Surrogate-model predictions

o-HfO2 [Pca21], F_O substitution paired with a sodium atom occupying a hafnium site by ML-estimated HSE06 (remark: shallow levels aren't counted) => ε(+1/0) above the valence band maximum 0.78 eV